# Surrogate-model predictions for known or invented materials (not first-principles results)

## LiCrV2O7 [P21], (010) surface, from the bulk band edges
ML-r2SCAN+U results
VBM depth below vacuum: 7.12 eV

## Ni3Cs6As2P4 [P213, No. 198], at 300 K
ML-r²SCAN results
κ_lat without phonon-isotope scattering: 0.34 W/m-K